AlAs/Ga0.25In0.75P interface, pseudomorphic on In0.375Al0.625P(001) by ML-HSE06 with spin–orbit coupling (remark: this method failed a lab check) => barrier height for holes going from AlAs to In0.75Ga0.25P -0.17 eV
Si0.65625Ge0.3125Sn0.03125/Al0.5Ga0.5P on AlAs0.75P0.25(110) by ML-HSE06 with spin–orbit coupling (remark: this method failed a lab check) => barrier height for holes going from Si0.65625Ge0.3125Sn0.03125 to Al0.5Ga0.5P 0.78 eV
Ga0.0625Al0.9375Sb/ZnTe interface, pseudomorphic on InAs0.5625P0.4375(001) by ML-HSE06 with spin–orbit coupling (remark: this method failed a lab check) => barrier height for holes going from Al0.9375Ga0.0625Sb to ZnTe 0.47 eV
Zn0.4375Cd0.5625S0.5625Te0.4375/AlAs interface, pseudomorphic on InP(110) by ML-HSE06 with spin–orbit coupling (remark: this method failed a lab check) => barrier height for holes going from Zn0.4375Cd0.5625S0.5625Te0.4375 to AlAs -0.21 eV
InAs/In0.6875Al0.3125As on GaSb(110) by ML-HSE06 with spin–orbit coupling (remark: this method failed a lab check) => barrier height for holes going from InAs to In0.6875Al0.3125As 0.07 eV
Hg0.375Cd0.625S/Al0.4375Ga0.5625As on GaAs(001) by ML-HSE06 with spin–orbit coupling (remark: this method failed a lab check) => barrier height for holes going from Hg0.375Cd0.625S to Al0.4375Ga0.5625As -0.75 eV
Ge/Ga0.1875Al0.8125As interface, pseudomorphic on GaAs(001) by ML-HSE06 with spin–orbit coupling (remark: this method failed a lab check) => barrier height for holes going from Ge to Al0.8125Ga0.1875As 1.11 eV
Al0.125Ga0.875N/In0.1875Ga0.8125N on GaN(0001) by ML-HSE06 with spin–orbit coupling (remark: this method failed a lab check) => barrier height for holes going from Al0.125Ga0.875N to In0.1875Ga0.8125N -0.33 eV